Estimates for ideal, clean interfaces

Calculations on a tetragonal Mo5Ge3(100)/cubic TaC(100) stack with estimated r2SCAN+rVV10 yield a work of separation of 1.88 J/m². Calculations on TiAl(101) on Mo2B(101) (CuAl2 structure) with estimated r2SCAN+rVV10 (remark: this method has passed no lab check, and failed one on pairs that react) yield a work of separation of 4.1 J/m². Calculations on a tetragonal MnGa(001)/bcc Ta(110) stack with estimated r2SCAN+rVV10 yield a work of separation of 4.7 J/m². With estimated r2SCAN+rVV10, we obtain for an AuCu3-type TmIn3(111)/cubic Si(111) stack (remark: this method failed a lab check: work of separation) a work of separation of 2.31 J/m². Calculations on a cubic YZn(110)/orthorhombic FeAl3Si2(001) stack with estimated r2SCAN+rVV10 yield a work of separation of 3.11 J/m². With estimated r2SCAN+rVV10, we obtain for a fluorite-type PtIn2(111)/cementite-type Cr3C(010) stack a work of separation of 3.31 J/m². With estimated r2SCAN+rVV10, we obtain for a cubic BaSnO3(100)/orthorhombic FeSe2(101) stack a work of separation of 0.73 J/m². With estimated r2SCAN+rVV10, we obtain for a hexagonal Tc(10-11)/tetragonal WO3(001) stack (remark: this method failed a lab check: work of separation) a work of separation of 1.65 J/m². With estimated r2SCAN+rVV10, we obtain for a bcc Mo(110)/tetragonal V3B2(100) stack a work of separation of 5.71 J/m². Calculations on Fm-3m MgS(100) on C2/m Al2O3(100) with estimated r2SCAN+rVV10 yield a work of separation of 0.35 J/m². With estimated r2SCAN+rVV10, we obtain for F-43m ZnSe(110) on Ia-3 Pr2O3(110) a work of separation of 1.2 J/m². Calculations on a cubic BaMoO3(100)/hexagonal LaSeF(10-10) stack with estimated r2SCAN+rVV10 (remark: this method failed a lab check: work of separation) yield a work of separation of 1.02 J/m². With estimated r2SCAN+rVV10, we obtain for Pnma PtSi(101) on Pnma BiCuS2(001) (remark: this method failed a lab check: work of separation) a work of separation of 1.12 J/m². With estimated r2SCAN+rVV10, we obtain for the Ir(111)–Ti5Si3(10−10) (Mn5Si3 type) interface (remark: this method has passed no lab check, and failed one on pairs that react) a work of separation of 5.53 J/m². With estimated r2SCAN+rVV10, we obtain for a fcc Al(100)/fcc Cu(111) stack a work of separation of 3.05 J/m². With estimated r2SCAN+rVV10, we obtain for Fm-3m TiN(100) on P4/nmm BiOF(001) (remark: this method failed a lab check: work of separation) a work of separation of 0.88 J/m². Calculations on a cubic ZrRu(100)/tetragonal Nb3B2(100) stack with estimated r2SCAN+rVV10 yield a work of separation of 6 J/m². Calculations on a rock-salt HoAs(100)/antifluorite K2Te(111) stack with estimated r2SCAN+rVV10 (remark: this method failed a lab check: work of separation) yield a work of separation of 0.32 J/m². With estimated r2SCAN+rVV10, we obtain for a hexagonal Zn(10-10)/hexagonal PdTe(10-10) stack a work of separation of 0.74 J/m². With estimated r2SCAN+rVV10, we obtain for a monoclinic NbSb2(20-1)/tetragonal CsN3(112) stack (remark: this method failed a lab check: work of separation) a work of separation of 0.44 J/m². Calculations on a cubic LaH2(110)/fcc Cu(111) stack with estimated r2SCAN+rVV10 yield a work of separation of 1.67 J/m². Calculations on a trigonal ZrTe2(0001)/1T'-MoTe2(001) stack with estimated r2SCAN+rVV10 yield a work of separation of 0.3 J/m². Calculations on an orthorhombic YSi(010)/orthorhombic ZrGe2(021) stack with estimated r2SCAN+rVV10 yield a work of separation of 2.07 J/m². With estimated r2SCAN+rVV10, we obtain for a cubic NaF(100)/scheelite-type CaZnF4(001) stack a work of separation of 0.56 J/m². With estimated r2SCAN+rVV10, we obtain for Fm-3m Rh(111) on P4/mmm TaRu(101) a work of separation of 5.82 J/m². Calculations on a hexagonal WSe2(0001)/rhombohedral MgPdF6(0001) stack with estimated r2SCAN+rVV10 yield a work of separation of 0.46 J/m². Calculations on Fm-3m Fe3Si(100) on Fd-3m Si(111) with estimated r2SCAN+rVV10 (remark: this method failed a lab check: work of separation) yield a work of separation of 3.41 J/m². With estimated r2SCAN+rVV10, we obtain for Pm-3m CoGa(110) on Pnma TiSi(001) a work of separation of 2.79 J/m². Calculations on a hexagonal MoSe2(0001)/cubic ScPdSb(110) stack with estimated r2SCAN+rVV10 yield a work of separation of 0.57 J/m². With estimated r2SCAN+rVV10, we obtain for a β-Ta2N(10-10)/orthorhombic MgGeN2(010) stack (remark: this method failed a lab check: work of separation) a work of separation of 3.8 J/m². With estimated r2SCAN+rVV10, we obtain for the Ir(001)–ZrN(001) (rock salt type) interface (remark: this method has passed no lab check, and failed one on pairs that react) a work of separation of 4.05 J/m². With estimated r2SCAN+rVV10, we obtain for an orthorhombic SrRuO3(010)/tetragonal SnF4(001) stack (remark: this method failed a lab check: work of separation) a work of separation of 1.25 J/m².